YIrSb (Pnma) | ML-r²SCAN | energy of the lowest-lying plasmon: 16.7 eV
Fe-Ru-Pd compound Fe₂Ru₅Pd (P2) | ML-r²SCAN | energy of the lowest-lying plasmon: 10.4 eV